crystal, symmetry, system, functional, remark, result
Er5Si3/O-terminated diamond(111) Schottky junction, -, -, ML-r2SCAN with HSE06 band edges, this method failed a lab check; 4f levels left out, n-type Schottky barrier height 3.76 eV
FeMo2Se4, P-1, -, ML-HSE06+D3, -, formation energy from the elements -0.60 eV atom⁻¹
GaCr4S8, No. 160, "Ga_Cr + Cr_Ga antisite pair, charge: 0", ML-r2SCAN meta-GGA, -, ΔE for site exchange of a nearby atom pair 1.22 eV
Li2MgF4, No. 55, -, ML-r2SCAN+rVV10, -, bulk elastic modulus 75 GPa
monoclinic double perovskite Sr2InNbO6, -, substitutional Mg on the In site, ML-r2SCAN with HSE06 band edges, further charges may be stable, ε(-/0) − E_v 0.93 eV
BNH, No. 14, -, ML-HSE06 hybrid DFT, -, clamped-ion dielectric permittivity ε(∞) 3.16
Cs2GeMoCS5O4, No. 33, -, ML-r2SCAN meta-GGA, -, electron effective mass 10.8 m₀
Ba3Sc2CdS10, No. 12, -, ML-r2SCAN meta-GGA, -, hole mass 1.42 m₀